β-Al0.75Ga1.25O3/β-Al1.5Ga0.5O3 on β-Al1.25Ga0.75O3(−201) / an ML model of a dielectric-dependent hybrid+SOC (remark: this method failed a lab check) / valence band discontinuity ΔE$_{v}$ (positive if higher in β-Al$_{0.75}$Ga$_{1.25}$O$_{3}$): 0.27 eV
SrZrO3/Sr0.5Ca0.5Hf0.5Sn0.5O3 on PrInO3(001) / an ML model of a dielectric-dependent hybrid+SOC (remark: this method failed a lab check) / valence band discontinuity ΔE$_{v}$ (positive if higher in SrZrO$_{3}$): 0.13 eV
junction between Ca$_{0.5}$Pb$_{0.5}$Zr$_{0.25}$Ti$_{0.75}$O$_{3}$ and Ca$_{0.5}$Ba$_{0.5}$HfO$_{3}$ grown on LaGa$_{0.5}$Y$_{0.5}$O$_{3}$(001) / an ML model of a dielectric-dependent hybrid+SOC (remark: this method failed a lab check) / valence band discontinuity ΔE$_{v}$ (positive if higher in Ca$_{0.5}$Pb$_{0.5}$Zr$_{0.25}$Ti$_{0.75}$O$_{3}$): 1.61 eV
junction between KNbO$_{3}$ and KNb$_{0.5}$Ta$_{0.5}$O$_{3}$ grown on Ba$_{0.5}$Pb$_{0.5}$Zr$_{0.5}$Ge$_{0.5}$O$_{3}$(001) / an ML model of a dielectric-dependent hybrid+SOC (remark: this method failed a lab check) / valence band discontinuity ΔE$_{v}$ (positive if higher in KNbO$_{3}$): 0.13 eV